These calculated values have been blurred a little, so none is exact.

Density functional theory with approximate r²SCAN+rVV10 with HSE06 band edges puts the electron barrier from the lower sheet into the upper for WTeSe on GaS at -0.9 eV.
Estimated electron barrier from the lower sheet into the upper for a vertical GaGeTe/PtSeTe heterostructure of monolayers (approximate r²SCAN+rVV10 with HSE06 band edges): 0.38 eV.
If approximate r²SCAN+rVV10 with HSE06 band edges is used for HfSSe on Mo0.75W0.25Te2, the resulting electron barrier from the lower sheet into the upper is about -1.0 eV.
The electron barrier from the lower sheet into the upper obtained with approximate r²SCAN+rVV10 with HSE06 band edges for PtSeTe on HfSeS (remark: unreliable, as it has next to no gap) is about 1.22 eV.
Using approximate r²SCAN+rVV10 with HSE06 band edges, we find that the electron barrier from the lower sheet into the upper for a vertical BiOCl/CdI2 heterostructure of monolayers is about -1.2 eV.
System: a vertical SnS2/MoTe2 heterostructure of monolayers (remark: unreliable, as it has next to no gap); functional: approximate r²SCAN+rVV10 with HSE06 band edges; electron barrier from the lower sheet into the upper: -0.98 eV.
Going by approximate r²SCAN+rVV10 with HSE06 band edges, the electron barrier from the lower sheet into the upper for a vertical PbFI/PbI2 heterostructure of monolayers should be 0.1 eV.
If you need the electron barrier from the lower sheet into the upper for a vertical Bi2Te2Se/WSi2N4 heterostructure of monolayers, approximate r²SCAN+rVV10 with HSE06 band edges gives about -2.24 eV.
The entry for PtTeS on TiNBr records the approximate r²SCAN+rVV10 with HSE06 band edges electron barrier from the lower sheet into the upper as -0.10 eV.
The electron barrier from the lower sheet into the upper for a vertical PtSTe/WSi2N4 heterostructure of monolayers, according to approximate r²SCAN+rVV10 with HSE06 band edges, is about -0.97 eV.
The approximate r²SCAN+rVV10 with HSE06 band edges data give the electron barrier from the lower sheet into the upper for MoSi2N4 on HfSe3 as about 1.44 eV.
This section concerns a vertical In2Se3-tet/TeO2 heterostructure of monolayers, whose electron barrier from the lower sheet into the upper in approximate r²SCAN+rVV10 with HSE06 band edges is about -1.28 eV.
Within the approximate r²SCAN+rVV10 with HSE06 band edges approximation, the electron barrier from the lower sheet into the upper for GaS on ZrNCl takes the value 1.20 eV.
The approximate r²SCAN+rVV10 with HSE06 band edges functional places the electron barrier from the lower sheet into the upper for a vertical LaOBr/BiTeI heterostructure of monolayers at 3.0 eV.
Our approximate r²SCAN+rVV10 with HSE06 band edges estimate of the electron barrier from the lower sheet into the upper for a vertical MgCl2/InOCl heterostructure of monolayers is about 2.53 eV.
For a vertical PbFI/WSe2 heterostructure of monolayers, the approximate r²SCAN+rVV10 with HSE06 band edges electron barrier from the lower sheet into the upper is about -0.73 eV.
[approximate r²SCAN+rVV10 with HSE06 band edges] The electron barrier from the lower sheet into the upper for a vertical BiITe/ZrNCl heterostructure of monolayers is about -0.4 eV.
